Surrogate-model predictions (not calculations):

[ML-r²SCAN+rVV10] melt-quenched amorphous In₀.₆₄Mg₀.₁₈Ge₀.₁Zn₀.₀₈Ox (remark: a learned potential made the glass): density = 6.1 g/cc